Learned estimates of DFT results (not calculations).

formula & functional & remark & electron barrier from the semiconductor into the insulator [eV] \\
\hline
amorphous B0.8Mg0.2O1.4 on SiGe & ML-r2SCAN with hybrid band edges & a learned potential made the glass; this method failed a lab check & 3.62 \\
Si0.4Zr0.6O2/MoSe2 monolayer insulator-semiconductor interface & ML-r2SCAN with hybrid band edges & a learned potential made the glass; this method failed a lab check & 1.64 \\
amorphous Al1B0.33N0.78 on Si & ML-r2SCAN with hybrid band edges & a learned potential made the glass; this method failed a lab check & 1.21 \\
Si0.8Nb0.2O1.8N0.2/GaN insulator-semiconductor interface & ML-r2SCAN with hybrid band edges & a learned potential made the glass; this method failed a lab check & 2.15 \\
Ti2Y2O7/MoS2 monolayer insulator-semiconductor interface & ML-r2SCAN with hybrid band edges & a learned potential made the glass; this method failed a lab check & 2.07 \\
Nb0.7Zr0.3O2.01P0.22/GaN insulator-semiconductor interface & ML-r2SCAN with hybrid band edges & a learned potential made the glass; this method failed a lab check & 0.92 \\
Ge0.6Al0.4N1.2/GaN insulator-semiconductor interface & ML-r2SCAN with hybrid band edges & a learned potential made the glass; this method failed a lab check & 0.73 \\
SmN0.39O0.91/GaN insulator-semiconductor interface & ML-r2SCAN with hybrid band edges & a learned potential made the glass; this method failed a lab check; 4f levels left out & 0.57 \\
Si0.6Pr0.4O1.8/Si3Ge insulator-semiconductor interface & ML-r2SCAN with hybrid band edges & a learned potential made the glass; this method failed a lab check; 4f levels left out & 2.66 \\
Ca0.9La0.1O1.05/GaN insulator-semiconductor interface & ML-r2SCAN with hybrid band edges & a learned potential made the glass; this method failed a lab check & 1.07 \\
Al0.9Be0.1O1.24N0.14/4H-SiC insulator-semiconductor interface & ML-r2SCAN with hybrid band edges & a learned potential made the glass; this method failed a lab check & 0.88 \\
HfTiO4/Si insulator-semiconductor interface & ML-r2SCAN with hybrid band edges & a learned potential made the glass; this method failed a lab check & 0.50 \\